Estimated by a model fitted to DFT

Q: What does ML-estimated HSE06 give for a complex of a V_Si vacancy and interstitial iron in c-Si (remark: shallow levels aren't counted)?
A: The location of ε(0/-1) above the valence band edge is 0.81 eV.

Q: What does ML-predicted HSE06 give for the B_C-Mg_Si complex in 4H-SiC (remark: shallow levels aren't counted)?
A: The transition level for -2/-3 relative to the VBM is 2.98 eV.

Task: estimate the surrogate HSE06 result for a V_O vacancy beside Li on the Ge site in alpha-quartz GeO2 [P3121] (remark: shallow levels aren't counted).
Answer: E(+1/0) − E_VBM 2.38 eV

Q: What does ML-HSE06 give for the Si vacancy in the first coordination shell of interstitial Cu in α-quartz SiO2 [P3221] (remark: shallow levels aren't counted)?
A: The position of the -2/-3 level above the VBM is 5.64 eV.

Q: What does ML-estimated HSE06 give for the 1NN complex of N substituting for C with the O_C substitutional defect in diamond (C) (remark: shallow levels aren't counted)?
A: The transition level above valence band (+1/0) is 2.21 eV.

Task: estimate the estimated HSE06 result for a nearest-neighbor pair of interstitial Ni and Si in place of one Zr atom in monoclinic ZrO2 (remark: shallow levels aren't counted).
Answer: energy of the +3/+2 transition above the valence band top 1.07 eV

Q: What does estimated HSE06 give for a complex of rhenium substituting for molybdenum and a tungsten atom occupying a molybdenum site in 2H-MoS2 (remark: shallow levels aren't counted)?
A: The +1/0 level relative to the VBM is 0.98 eV.

Task: estimate the estimated HSE06 result for a La_Ga substitution next to a W_Ga substitution in beta-Ga2O3 [C2/m] (remark: shallow levels aren't counted).
Answer: transition level above valence band (+1/0) 3.54 eV